Properties predicted by machine learning for possibly hypothetical materials (not first-principles results)

ML-r2SCAN+rVV10 on a learned potential's paths predicts that Zn vacancy (V_Zn) diffusion in Zn3Sb2P4 (I2_12_12_1, orthorhombic) (ion charge: 3, path: the easiest) has a migration barrier of 1.08 eV.